Approximate values from a learned model for materials that may not exist (not simulated directly)

yttrium zinc telluride (Y₂ZnTe₄) (No. 227) was studied in ML-r²SCAN and r²SCAN+rVV10, where its refractive index equals 2.90.